Estimates, from a fitted model

Columns: ML-estimated room-temperature resistivity [μΩ cm]; ML-estimated thermal conductivity [W/(m K)]; ML-estimated enthalpy of formation [eV atom⁻¹]
GaHfSb [F-43m]: 60 15.4 -0.56
NSnZn: 45 22.2 0.03
GePt2Yb2: 45 17.9 -1.07
BiGd2Pt2: 56 14.6 -1.09
N2Ni2Tm: 43 21.6 -0.82
Cu6Si5: 17 44.5 -0.05
Zn3Pd20Ag6: 10 79 -0.18
Au0.99Pd0.01: 2.6 286 0.01
HfMn5 [Cmmm]: 120 9.0 -0.13
Rh1.08Si0.98Sn0.02: 90 4.54 -0.77
Gd3P5Y2: 90 3.99 -1.76
IrMnSi3 [I4mm]: 130 10.1 -0.43
SmSb4Ni2: 77 11.3 -0.57
LaPdSi [I4_1md]: 200 5.9 -0.95
OTa2Zr4: 120 5.8 -0.89
NdPt3P: 79 10.6 -1.05
B2CDyRh2: 59 21.2 -0.62
BiCuSiTi: 57 16.3 -0.33
As7Ba3Cu9Sr2: 90 8.9 -0.65
zirconium monogermanide: 74 16.2 -0.92
As2Cr2Ta: 280 5.2 -0.38
Al3PtS: 41 21.6 -0.84
Al2Fe3Gd3Si: 170 6.4 -0.47
TaB0.372C0.558 [Fm-3m]: 35 35.3 -0.73